These calculated values have been blurred a little, so none is exact

Formula  System  Theory  Remark  Complex binding energy, Sc_Hf(0) + Sr_Hf(+1) → Sc_Hf–Sr_Hf(+1) [eV]
polar orthorhombic HfO2  Sr substituting for Hf and Sc substituting for Hf side by side  approximate HSE06  the host may rearrange around Sc_Hf–Sr_Hf(+1); the host may rearrange around Sr_Hf(+1)  0.95